Estimated by a model fitted to DFT

crystal, space group, case, functional, result
theta-Al2O3, C2/m, defect pair of a La-for-Al substitution and a W-for-Al substitution (La_Al–W_Al), ML-HSE06 hybrid DFT, "binding energy Eb (La_Al^0 + W_Al^+3 -> (La_Al–W_Al)^+3, positive = bound) 0.22 eV"
monoclinic ZrO2, -, defect pair of a Mo-for-Zr substitution and a W-for-Zr substitution (Mo_Zr–W_Zr), surrogate HSE06 hybrid DFT, "binding energy Eb (Mo_Zr^+1 + W_Zr^+2 -> (Mo_Zr–W_Zr)^+3, positive = bound) -0.16 eV"